- monoclinic Sr3Sm2YCu3Cl3O9 (space group #5): ML-r2SCAN and HSE06 ε_ion 11.3
- trigonal Na8FeSi4Ni3S16 (space group #164): ML-r2SCAN+U and PBEsol+U ε_ion 4.38
- Sn2BrF3 (space group P-1): ML-DFT (r2SCAN) ε_ion 24.4
- monoclinic KTl2Ge9N9 (space group #5): ML-DFT (r2SCAN) ε_ion 10.5